Properties predicted by machine learning for known or invented materials (not simulated directly):

[ML-r²SCAN] Mg2NbRu3 (P63/mmc), (11-20) surface: work function = 4.0 eV